Source of all values: a machine-learned model estimating the named method's output, not calculations or measurements. Some random noise has been added.

The entry for the Ru_i defect where Mo8P5 (relaxed from COD 1527600) meets Si(111) (remark: an idealized interface) records the estimated DFT-r2SCAN minimum segregation energy (interface minus semiconductor interior, at the most favourable site) as -1.75 eV.
Estimated DFT-r2SCAN predicts the work of adhesion (energy per area to part the interface into relaxed surfaces, leaving the impurity where the energy is lower) for Pt(001) on In2O3(0001) (corundum structure) with S impurities at 1.2e15 cm⁻² where the two meet (remark: not checked against measurements) to be 0.16 J/m^2.
Estimated DFT-HSE06 binding energy of the complex (neutral pair from neutral constituents, positive = bound) for a vacancy of B next to interstitial Zr in cubic BAs (F-43m): 4.1 eV.
For the binding energy for neutral defects (energy cost of separating the pair) for Ni substituting for Ge paired with Na at an interstitial site in zinc-blende SiGe (ordered alloy phase), the estimated DFT-HSE06 value is 1.2 eV.
If estimated DFT-HSE06 is used for a Sr–S defect pair (Sr_Ge–S_Ge) in diamond-cubic germanium (Fd3̄m), the resulting E_b (neutral defects, positive if bound) is 2.7 eV.
Here the E$_{bind}$ (positive means attraction) for neutral pair from neutral constituents for a nearest-neighbor $\mathrm{Zn_{i}}$–$\mathrm{Ni_{Ge}}$ pair in zinc-blende SiGe (an ordered alloy) is given by estimated DFT-HSE06 as 1.8 eV.
Method: estimated DFT-HSE06; property: binding energy (positive if they attract) (between neutral defects); structure: a nearest-neighbor Co(Ge)–Sc(i) pair in zinc-blende SiGe (No. 216, ordered alloy structure); value: about 2.42 eV.
